Output of a DFT surrogate for known or invented materials (not simulated directly).

Calculations on PbSn(SeO<sub>3</sub>)<sub>2</sub> (Cmc2<sub>1</sub>, orthorhombic) with ML-r²SCAN+U yield a bulk modulus K of 46 GPa.
Calculations on amorphous Si<sub>0.92</sub>Hf<sub>0.08</sub>O<sub>0.8</sub>N<sub>0.8</sub> with ML-r²SCAN with HSE06's shift (remark: a learned potential made the glass; this method failed a lab check) yield a predicted Tauc optical gap of 4.3 eV.
Calculations on AuInGe<sub>3</sub> (R3m, rhombohedral) with ML-r2SCAN (remark: without LO-TO splitting) yield a highest Γ-point phonon frequency of 221 cm-1.
Calculations on TaAl<sub>2</sub>Ge (I4/mmm, tetragonal) with ML-r2SCAN yield a predicted band gap of 0.0 eV.
With ML-r²SCAN+rVV10 with HSE06 band edges, we obtain for Cu(111) bonded to LiCl(110) an E<sub>c</sub> − E<sub>F</sub> at the interface of 3.9 eV.
With ML-PBEsol, we obtain for EuMgSb (P6<sub>3</sub>/mmc, hexagonal) a resistivity ρ at 300 K of 39 μΩ·cm.
Calculations on Te in the Ni matrix (T = 450 K) with ML-r2SCAN yield a segregation free energy at grain boundaries (ΔF<sub>seg</sub>) of -0.9 eV.
Calculations on NiZnGe (P6<sub>3</sub>/mmc, hexagonal) with ML-r2SCAN yield a predicted band gap of 0.0 eV.
With ML-r2SCAN, we obtain for Be in Ta at 600 K a segregation free energy at grain boundaries (ΔF<sub>seg</sub>) of -1.8 eV.
With ML-r2SCAN, we obtain for amorphous Si87Mg10Y3 oxynitride with 39% N (remark: a learned potential made the glass) a predicted energy gap including band tails of 3.5 eV.
With ML-r2SCAN, we obtain for PbLu8O13 (R-3m) a predicted band gap of 2.9 eV.
Calculations on Pnma PbCl2(100) on P3221 SiO2(01-11) with ML-r²SCAN+rVV10 with HSE06 band edges yield a VBO (film relative to the substrate) of 1.5 eV.